Estimated by a model fitted to DFT

Within ML-predicted HSE06, a gallium atom occupying a fluorine site next to zirconium on the calcium site in fluorite CaF2 (remark: shallow levels aren't counted) is found to have a position of the 0/-1 level above the VBM of 8.2 eV.